| Crystal | Symmetry | Case | Theory | Remark | Result |
|---|---|---|---|---|---|
| Nb2Fe2CoCdAl2 | P-4m2 | - | ML-r2SCAN meta-GGA | probably metallic, and in good metals electrons carry most of the heat | κ_ph,min 1.13 W m⁻¹ K⁻¹ |
| ordered Cd0.6Hg0.4O2 | Pm | 300 K | ML-r2SCAN meta-GGA | - | phonon frequency below which 50% of the heat is carried 37.5 cm⁻¹ |
| TiTa4 | R-3m | - | ML-r2SCAN meta-GGA | - | K/μ 3.43 |
| Pd15InBi4 | P4/mmm | - | ML-r2SCAN meta-GGA | - | interband ε_2 at 1.25 eV 33.1 |
| W2B3 | P-3m1 | - | ML-r2SCAN meta-GGA | - | g(E_F) 0.266 per eV per atom |
| Sc4Pd2Cu | R-3m | - | ML-r2SCAN meta-GGA | - | interband ε_2 at 0.5 eV 80 |
| SbSeCl | P6_3mc | 300 K | ML-r2SCAN+rVV10 | - | median heat-carrier lifetime 7.0 ps |
| H29C25IN3Cl3O5 | P-1 | - | ML-r2SCAN+rVV10 shifted to the HSE06 gap | - | predicted absorption onset energy minus bandgap 0.054 eV |